LiNi<sub>4</sub>O<sub>8</sub> (space group P2<sub>1</sub>) by ML-r²SCAN+U → Θ<sub>CW</sub> -13 K
Ti3Cr2Rh (space group Fmm2) by ML-r²SCAN → Θ<sub>CW</sub> -218 K